Estimates, from a fitted model

# ML-estimated polycrystalline bulk modulus [GPa]; ML-estimated tensile modulus [GPa]; ML-estimated rigidity modulus [GPa]; ML-estimated formation enthalpy per atom [eV/atom]; ML-estimated highest phonon frequency [cm⁻¹]
C2/m EuGdO3: 141 168 64 -3.62 581
KBrCu5V2O10: 66 76 29.4 -1.52 882
CaGeS3: 39.7 53 20.5 -1.25 438
Fe2Mn3O8: 157 167 62 -1.88 690
HgH0.06F1.94: 85 39.9 14.7 -1.56 477
OsPbO3: 188 173 66 -1.14 587
Tm9VSb2As3: 77 111 44.3 -1.06 237
Cr2InAgS5: 84 76 28.9 -0.76 383
BaSb: 31.4 42.9 16.9 -1.13 152
K(NbSb3)4: 82 113 45.5 -0.31 244
Sn5Te4Se: 40.7 59 21.4 -0.32 69.9
Ti2GeN: 194 243 94 -1.26 573
R-3m Li0.35Co0.95Ni0.05O2: 103 126 49.8 -1.39 727
HfZn: 109 136 52 -0.29 167
Ga0.99MnSnCu1.01: 84 97 36.4 -0.11 205
KIrGe3: 73 91 34.6 -0.30 267
SmFeSe3: 67 77 29.4 -1.27 244
F6MnTa: 11.3 31.0 14.7 -3.13 648
Er0.9Ca0.1MnO3: 178 192 77 -3.03 663
DySb2B2: 82 117 48.4 -0.37 753
Ba3ZnCoS6: 51 63 24.5 -1.68 390
Ti2Si: 141 251 99 -0.72 426
Al4Bi3Pd2Se3Cl19: 14.6 18.7 7.2 -1.24 533
Sc2GeS4: 66 87 34.9 -1.61 376
Ru2Sr: 121 94 34.9 0.11 257
Ag2MgFeBr7 (#74): 23.0 26.2 9.8 -0.91 275
HgGeO3: 126 96 35.4 -1.33 746
As3Sb: 46.1 70 28.0 -0.03 225
EuSi2(SN)2: 73 111 43.8 -1.46 920
Fd-3m V2Cl: 77 92 36.2 -0.72 374
Zr2Ge2Pd3S3: 123 126 46.9 -1.00 360
ErCr4: 104 138 55 0.06 299